Estimates, from a fitted model

# ML-estimated Debye temperature [K]; ML-estimated shear modulus [GPa]; ML-estimated highest phonon frequency [cm^-1]
tetragonal OsI₄O₁₂ (P4₂/n, #86) = 225, 18.6, 920
CuTbIrH₆ = 332, 38.7, 2000
Nb₃GaS₆ = 328, 46.1, 450
MgCoC₂ = 584, 77, 1200
TbSi2Pd3 = 308, 52, 360
Mn₀.₀₉TePb₀.₉₁ = 166, 22.4, 50
tetragonal LiCoAs (P4/nmm, #129) = 319, 35.7, 360
YbPdGa4 = 261, 38.0, 230
BaMg₂As₂ = 318, 35.9, 270
Al₂Fe = 596, 89, 430
Eu₂As₂O = 230, 31.8, 360
CoRuCrSi = 411, 92, 330
Re7I3 = 191, 37.5, 230
GaAlPd2 (Fm-3m) = 286, 47.4, 290
HoB₂Pt₂C = 336, 89, 1300
cubic V₀.₉₇Zr₀.₀₃ (Im3̄m, #229) = 375, 40.4, 290
CaSnPd2 = 226, 28.9, 200
Sr2Fe0.94Bi0.06As3O11 = 372, 33.1, 950
La2Ir2O7 (Fd-3m) = 402, 69, 640
Hg₀.₄₆Zn₀.₅₄Te = 172, 18.8, 180
LiZn₂InS₄ = 313, 23.7, 390
SrAsSe₃ = 197, 15.8, 270
HfErP5Bi = 284, 40.9, 420
Zr₀.₅₈Ni₀.₀₂₁₆Rh₀.₃₃₈₄Se₂ = 210, 23.6, 270
LuOs₄Zr₁₂ = 256, 42.0, 230
CaCo₂ = 317, 36.0, 270
DyOs₂ = 266, 77, 260
Ga₀.₁₅Fe₀.₈₅ = 402, 69, 300
Dy₁₆Ga₁₀Au₃ = 248, 39.1, 200
Y₄MnGa₁₂ = 337, 50.0, 240
PtCu₁₃ = 328, 52, 260
Rb(NiTe)₂ = 154, 13.3, 230